Machine-learning estimates.

At the ML-DFT-r2SCAN level, Cs2ZnSnO4 (Cmc2_1) shows a valence-band hole effective mass of 6.1 m0.
At the ML-r2SCAN+rVV10 level, C13H12F3NO2 (P21) shows a valence-band hole effective mass of 12.0 m0.